These calculated values have been blurred a little, so none is exact.

If you need the top of the highest hop in which the guest moves for vacancy-mediated silicon diffusion on the aluminum sublattice in aluminum nitride (AlN) (charge state -2), approximate HSE06 gives 3.6 eV.
At the approximate HSE06 level, the migration barrier (in all three dimensions) for arsenic interstitial migration in germanium (Ge) (charge state +1) is 0.51 eV.
For a film of hexagonal NaO (10-10) on cubic RbCaF3 (110), the conduction offset (film less substrate) at the approximate r2SCAN+rVV10 with HSE06 band edges level of theory is about -2.0 eV.
Approximate HSE06 migration barrier (within the (0 0 1) plane) for gold interstitial migration in gallium nitride (GaN) (charge state +1): 0.82 eV.
The approximate r2SCAN (VASP, relaxed) value of the segregation energy from the bulk for B for Ge in plane 4 (site 6, with 2 Ge and 2 Si as neighbours) at a contact of amorphous Ti0.50(Si,Ge)0.50 on Si0.5Ge0.5, wide sample 6 is -0.19 eV.
If approximate HSE06 is used for the (Sn_Hf + F_i) complex in baddeleyite-type hafnia (remark: Sn_Hf–F_i can rearrange into a lower defect; the host may rearrange around F_i(0); F_i can rearrange into a lower defect), the resulting binding energy (positive if they attract) (between neutral defects) is about -0.4 eV.
As for N on O's site next to N on O's site in rutile SnO2 (P42/mnm), the binding energy (positive if they attract) (N_O(-1) + N_O(-1) → N_O–N_O(-2)) with approximate HSE06 comes out at -0.4 eV.
Estimated vacancy formation energy for vacancy-mediated magnesium diffusion on the titanium sublattice in titanium (Ti) (P63/mmc, hcp) (approximate r2SCAN): 2.37 eV.
When Hf (0001) in contact with TiN (110) (remark: this method failed its lab check) is treated with approximate r2SCAN+rVV10, the work of separation is about 4.2 J/m².
For the upper bound on the migration barrier (in all three dimensions) for manganese interstitial migration in gallium(III) oxide (Ga2O3) (C2/m, β-phase, charge state +2, unpaired electrons: 5), the approximate r2SCAN value is 1.5 eV.
For the segregation energy at the deepest site of Ir alloyed with Zr (T = 750 K), approximate r2SCAN yields -0.93 eV.
